Machine-learning estimates, not calculations

When the Y_Mg substitutional defect in the first coordination shell of the B-on-Mg substitution in B1 MgO is calculated with ML-predicted HSE06, the energy gain upon B_Mg(-1) + Y_Mg(0) → B_Mg–Y_Mg(-1) is 1.71 eV. We ran estimated HSE06 on Ni at an interstitial site next to the Pd_Si substitutional defect in silicon and found that its binding energy (positive if they attract) (Pd_Si(+1) + Ni_i(0) → Pd_Si–Ni_i(+1)) is 0.41 eV. We ran ML-predicted HSE06 on P at a site normally held by O directly beside the O monovacancy in β-Ga2O3 and found that its association energy for P_O(+3) + v_O(+2) → P_O–v_O(+5) is -1.15 eV. We ran ML-HSE06 on O on N's site next to P on Al's site in wurtzite AlN and found that its reaction energy gain for O_N(-1) + P_Al(-2) → O_N–P_Al(-3) is 2.27 eV. When a complex of a Li interstitial and an O atom at an interstitial site in β-Si3N4 is calculated with ML-HSE06, the binding energy of the pair in charge state +1 is 0.58 eV. When the N_Si-V_N pair in orthorhombic Si2N2O is calculated with surrogate HSE06, the reaction energy gain for N_Si(-3) + v_N(-1) → N_Si–v_N(-4) is 0.13 eV. When a nearest-neighbor pair of Sn at a Ge site and Au on the Si site in SiGe, ordered as zinc blende (the real alloy is random) is calculated with ML-HSE06, the reaction energy gain for Au_Si(-1) + Sn_Ge(0) → Au_Si–Sn_Ge(-1) is 0.22 eV. When the Y_Ge-Li_i pair in hexagonal GeO2 is calculated with ML-estimated HSE06, the binding energy (positive if they attract) (Y_Ge(-1) + Li_i(+1) → Y_Ge–Li_i(0)) is 1.14 eV.